Calculated results with some random noise added

Formula; Space group; Case; Functional; Remark; Result
monoclinic HZO; Pc, #7; Va_{Zr}–Ta_{Hf} center, atomically ordered alloy; approximate HSE06 hybrid DFT; "the host may rearrange around Ta_Hf–v_Zr(0); Ta_Hf–v_Zr can rearrange into a lower defect"; (0/-) thermodynamic transition level above the valence band edge 1.8 eV
wurtzite gallium nitride; -; Va_{N}–C_{Ga} center; approximate HSE06 hybrid DFT; "C_Ga–v_N can rearrange into a lower defect; at or just beyond a band edge in HSE06"; (0/-) thermodynamic transition level above the valence band edge 3.16 eV
α-quartz SiO2; P3221; Ge on Si's site next to a vacancy of Si; approximate HSE06 hybrid DFT; "a lower state of Ge_Si–v_Si(+1) may be missing; Ge_Si–v_Si can rearrange into a lower defect"; (+/0) thermodynamic transition level above the valence band edge 1.72 eV
monoclinic HfO2; P21/c; Sr on Hf's site next to Ta on Hf's site; approximate HSE06 hybrid DFT; the host may rearrange around Sr_Hf–Ta_Hf(+1); (+/0) thermodynamic transition level above the valence band edge 0.52 eV